Values estimated by a neural network for real and hypothetical materials (not calculations):

1. Os(0001)/BaSO₄(001): ML-r²SCAN+rVV10 (remark: this method failed a lab check) work of separation 0.6 J/m2
2. Pb(111)/Li₂CO₃(001): ML-r²SCAN+rVV10 (remark: this method failed a lab check) work of separation 0.3 J/m2
3. Tl(0001)/MoB(112): ML-r²SCAN+rVV10 (remark: this method failed a lab check) work of separation 1.6 J/m2
4. CuAu(101)/Sn-terminated CaSnO₃(010): ML-r²SCAN+rVV10 (remark: this method failed a lab check) work of separation 1.4 J/m2
5. Ba(110)/SrF₂(111): ML-r²SCAN+rVV10 (remark: this method failed a lab check) work of separation 0.4 J/m2
6. Pt(111) on LaGaO3(100) (orthorhombic perovskite structure): ML-r²SCAN+rVV10 (remark: this method failed a lab check) work of separation 1.4 J/m2
7. Tl(0001) on AlF3(10−10) (rhombohedral trifluoride structure): ML-r²SCAN+rVV10 (remark: this method failed a lab check) work of separation 0.2 J/m2
8. TiAl(101)/zinc blende-structured SiC(110): ML-r²SCAN+rVV10 (remark: this method failed a lab check) work of separation 3.5 J/m2
9. Pb(001)/GaPO₄(011̄2): ML-r²SCAN+rVV10 (remark: this method failed a lab check) work of separation 0.5 J/m2
10. Sr(111)/Zr-terminated Zr₂SnC(0001): ML-r²SCAN+rVV10 (remark: this method failed a lab check) work of separation 1.9 J/m2
11. Pt₃Sn(111)/MoSi-terminated Mo₃Si(001): ML-r²SCAN+rVV10 (remark: this method failed a lab check) work of separation 3.8 J/m2
12. CuZn(110) on ZrC(001) (rock salt structure): ML-r²SCAN+rVV10 (remark: this method failed a lab check) work of separation 2.2 J/m2
13. Ce(111)/MoC(101̄1): ML-r²SCAN+rVV10 (remark: this method failed a lab check) work of separation 3.4 J/m2
14. Pt(001)/Al-terminated V₂AlC(0001): ML-r²SCAN+rVV10 (remark: this method failed a lab check) work of separation 5.2 J/m2
15. Rh(111)/Ta₂C(011̄2): ML-r²SCAN+rVV10 (remark: this method failed a lab check) work of separation 4.8 J/m2
16. AgMg(110) on YF3(001) (β-YF3 structure): ML-r²SCAN+rVV10 (remark: this method failed a lab check) work of separation 0.9 J/m2
17. Ni(001)/Na₂O(111): ML-r²SCAN+rVV10 (remark: this method failed a lab check) work of separation 0.6 J/m2
18. Pt(111)/CoSi(110): ML-r²SCAN+rVV10 (remark: this method failed a lab check) work of separation 3.9 J/m2
19. Re(0001)/Sb₂O₃(100): ML-r²SCAN+rVV10 (remark: this method failed a lab check) work of separation 0.8 J/m2
20. Re(0001)/ZnO(112̄0): ML-r²SCAN+rVV10 (remark: this method failed a lab check) work of separation 1.9 J/m2
21. CuPd(110)/HfC(110): ML-r²SCAN+rVV10 (remark: this method failed a lab check) work of separation 4.0 J/m2
22. Ti(0001)/Ti-terminated CaTiO₃(010): ML-r²SCAN+rVV10 (remark: this method failed a lab check) work of separation 3.1 J/m2
23. Sn(100)/Si-terminated Ti₃SiC₂(0001): ML-r²SCAN+rVV10 (remark: this method failed a lab check) work of separation 1.5 J/m2
24. Rh(111)/baddeleyite-structured ZrO₂(1̄11): ML-r²SCAN+rVV10 (remark: this method failed a lab check) work of separation 1.5 J/m2